Estimated by a model fitted to DFT

Crystal, Theory, Remark, Work of separation [J/m²]
body-centered cubic V(110)/trigonal Zr₅Te₆(112̄0), ML-r²SCAN+rVV10, -, 2.77
tetragonal TiSb₂(101)/tetragonal BaWO₄(101), ML-r²SCAN+rVV10, this method failed a lab check: work of separation, 0.73
Cmcm Hf3AlN(001) on P63/mmc Pt2B(0001), ML-r²SCAN+rVV10, -, 4.52
P6/mmm NbB2(10-11) on Pm-3m TiRe(111), ML-r²SCAN+rVV10, -, 4.17
Pm-3m TbMg(100) on R-3m B6O(01-12), ML-r²SCAN+rVV10, this method failed a lab check: work of separation, 3.83
α-Li₂O(111)/orthorhombic Ag₂GeS₃(010), ML-r²SCAN+rVV10, -, 0.73
tetragonal Sn(100)/rhombohedral double perovskite Ba₂BiSbO₆(101̄4), ML-r²SCAN+rVV10, this method failed a lab check: work of separation, 0.84
cubic LaPb₃(100)/CsCl-type TbMg(100), ML-r²SCAN+rVV10, -, 2.1
β-SiB₃(010)/orthorhombic YF₃(010), ML-r²SCAN+rVV10, -, 0.56
P63/mmc Be(10-11) on R-3m B6As(10-11), ML-r²SCAN+rVV10, this method failed a lab check: work of separation, 2.63
β-Co(100)/rhombohedral Ba₃Nb₂O₈(011̄2), ML-r²SCAN+rVV10, this method failed a lab check: work of separation, 0.7
α-Tl(0001)/cubic KMnF₃(100), ML-r²SCAN+rVV10, this method failed a lab check: work of separation, 0.51
orthorhombic HfSi₂(010)/orthorhombic CaZrO₃(010), ML-r²SCAN+rVV10, this method failed a lab check: work of separation, 1.57
Pb(001) bonded to TaN(101̄0) (tungsten carbide structure), ML-r²SCAN+rVV10, "this method has passed no lab check, and failed one on pairs that react", 0.84
rhombohedral Ti₅Al₂C₃(0001)/W5Si3-type V₅Si₃(101), ML-r²SCAN+rVV10, -, 4.23
fcc Cu(110)/rhombohedral LaCuO₂(011̄2), ML-r²SCAN+rVV10, this method failed a lab check: work of separation, 1.29
hexagonal Nb₃Se₄(112̄0)/hexagonal Hf₃Al₃C₅(0001), ML-r²SCAN+rVV10, -, 1.49
hexagonal Ti₂AlC(0001)/4H SiC(0001)B, ML-r²SCAN+rVV10, this method failed a lab check: work of separation, 6.49
Im-3m Ta(110) on Pnma BaCu2Se2(101), ML-r²SCAN+rVV10, this method failed a lab check: work of separation, 2.64
hexagonal Ti₂GaC(0001)/orthorhombic IrSi(011), ML-r²SCAN+rVV10, -, 4.69
hexagonal Ho(101̄1)/body-centered cubic W(110), ML-r²SCAN+rVV10, -, 3.58
bct In(110)/tetragonal AlInAs₂(100) [zincblende (110)], ML-r²SCAN+rVV10, this method failed a lab check: work of separation, 0.85
P-6m2 ZrTe(10-11) on P63/mmc Tb(0001), ML-r²SCAN+rVV10, -, 2.36
cubic CsCl(110)/cubic CsPbBr₃(100), ML-r²SCAN+rVV10, -, 0.44